Estimates, from a fitted model

# ML-estimated Knoop hardness [GPa]
Mn5Zn8: 3.70
FeSi4 [P63/mmc]: 9.3
HoC0.1034B0.8366: 6.0
HfB6: 23.1
EuCd5P4: 2.83
EuErNi0.05Cu0.95Bi3: 1.50
Ni2GdC: 5.6
PrAgS2: 1.54
FeMg(CO3)2: 4.57
Y0.94Yb0.06H1.9: 3.77
Zr0.02Sn0.98O2: 12.0
Gd2ReSi3 [P6/mmm]: 7.2
Ca6Ga6GeO19Pb2: 5.5
Nb3GaTi2: 6.6
YbCd2Bi2: 1.22
Sm3YCd15: 1.88